crystal, space group, system, functional, swap energy ΔE_swap for two nearby atoms [eV]
hexagonal ScHfCAs, #186, "C and Sc on each other's sites, charge: 0", ML-r2SCAN, 9.6